A fitted model's guesses for known or invented materials (not first-principles results)

1. tetragonal Pd$_{4}$S(100)/antifluorite K$_{2}$Te(111) interface: ML-r2SCAN+rVV10 with HSE06 band edges (remark: this method failed a lab check) E$_{c}$ − E$_{F}$ at the interface 0.72 eV
2. RbZrPS$_{5}$ [P$\bar{1}$]: ML-r2SCAN+rVV10 m$_{h}$* 2.96 m0
3. K$_{0.5}$Na$_{0.5}$NbO$_{3}$/BiScO$_{3}$, coherently strained to (001)-oriented PbHfO$_{3}$: an ML model of a dielectric-dependent hybrid + spin-orbit coupling (remark: this method failed a lab check) conduction band offset (second layer relative to the first layer) 0.98 eV
4. Ag2CO3 [C2/c]: ML-r2SCAN high-frequency relative permittivity 4.13
5. hexagonal Mg(10$\bar{1}$0)/hexagonal BaAgP(0001) interface: ML-r2SCAN+rVV10 with HSE06 band edges (remark: this method failed a lab check) E$_{c}$ − E$_{F}$ at the interface 0.86 eV
6. CaIn$_{3}$O(PO$_{4}$)$_{3}$ [P2$_{1}$/m], single Ca ↔ In site swap, charge: 0: ML-r2SCAN+U defect formation energy E$_{form}$ of a closely spaced antisite pair 1.26 eV
7. AgAlAs2Li2 [I-42d]: ML-r2SCAN+rVV10 predicted VBM–CBM gap 1.28 eV
8. Zn$_{0.125}$Mg$_{0.875}$S$_{0.5}$Se$_{0.5}$/GaAs, coherently strained to (001)-oriented InP: ML-HSE06 + spin-orbit coupling (remark: this method failed a lab check) conduction band offset (second layer relative to the first layer) -0.74 eV
9. Y2OS2 [P21/c]: ML-r2SCAN total (electronic + ionic) dielectric constant 16.3
10. SrZrO$_{3}$/CaTi$_{0.75}$Ge$_{0.25}$O$_{3}$, coherently strained to (001)-oriented KNbO$_{3}$: an ML model of a dielectric-dependent hybrid + spin-orbit coupling (remark: this method failed a lab check) conduction band offset (second layer relative to the first layer) -1.54 eV
11. VSn$_{2}$/ZnO(000$\bar{1}$) stack: ML-r2SCAN with HSE06 band edges (remark: this method failed a lab check) E$_{c}$ − E$_{F}$ at the interface 0.42 eV
12. CrF5 [Pbcm]: ML-HSE06 predicted VBM–CBM gap 3.00 eV
13. KNbO3/La0.5Bi0.5InO3 on SrSnO3(001): an ML model of a dielectric-dependent hybrid + spin-orbit coupling (remark: this method failed a lab check) valence band offset (first layer relative to the second layer) -0.51 eV
14. Cu$_{3}$Sb$_{2}$Te$_{2}$ [P$\bar{1}$]: ML-r2SCAN+rVV10 K$_{0}$ 50.1 GPa
15. ordered Ba$_{0.5}$Ca$_{3.5}$Ge$_{7}$C [P$\bar{3}$1c]: ML-r2SCAN+rVV10 K$_{0}$ 59 GPa
16. crystalline Mo$_{3}$VN$_{4}$ gate electrode on a-ZrO$_{2}$: ML-r2SCAN (remark: a learned potential made the glass; this method failed a lab check) EWF 3.85 eV
17. fcc Al(111) grown on cubic ZrN(100): ML-r2SCAN+rVV10 (remark: this method failed a lab check) interfacial work of separation 1.64 J/m2
18. CuHgBe$_{2}$AlTe$_{5}$ [C222], (111) slab, from the bulk band edges: ML-r2SCAN ionization energy 5.06 eV
19. CsCuInCl$_{6}$ [C2]: ML-HSE06 predicted VBM–CBM gap 2.98 eV
20. Sr$_{3}$Zr$_{2}$O$_{7}$ [I4/mmm]: ML-r2SCANh total (electronic + ionic) dielectric constant 57.0
21. Si$_{0.1875}$Ge$_{0.8125}$/Ge$_{0.875}$Sn$_{0.125}$, coherently strained to (001)-oriented In$_{0.25}$Al$_{0.75}$As: ML-HSE06 + spin-orbit coupling (remark: this method failed a lab check) valence band offset (first layer relative to the second layer) -0.18 eV
22. ordered NaMg$_{0.5}$Zn$_{0.5}$P [P$\bar{6}$m2]: ML-r2SCAN+rVV10 (remark: without LO-TO splitting) highest Γ-point phonon frequency 357 cm^-1
23. metallic lead [Fd$\bar{3}$m], Ge in dilute solid solution: ML-r2SCAN dissolution energy from the elemental solute 0.59 eV
24. LaPrAl$_{2}$Te$_{3}$S$_{3}$ [P1]: ML-HSE06 high-frequency relative permittivity 6.94